Approximate values: calculated results with some random noise added.

We consider I41/amd BaCu2O2(001) on R-3m CuAlO2(01-12), for which the approximate r2SCAN+rVV10 with HSE06 band edges conduction band step from CuAlO₂ to BaCu₂O₂ is about -0.9 eV.
For the energy of an interstitial in bulk Si relative to the main interface site for the F interstitial at the interface between Ge and the Si(110) substrate (1.59 x 10^14 cm^-2), the approximate HSE06 hybrid DFT value is about -0.07 eV.
Our approximate dielectric-dependent hybrid+SOC estimate of the valence band step from K₀.₅Na₀.₅TaO₃ to LaGa₀.₇₅Sc₀.₂₅O₃ for LaGa0.75Sc0.25O3/K0.5Na0.5TaO3 on SrTiO3(001) is about 0.13 eV.
Estimated lowest site segregation energy ΔE_seg for Tl in Mo at 400 K (approximate r2SCAN meta-GGA): about -1.61 eV.
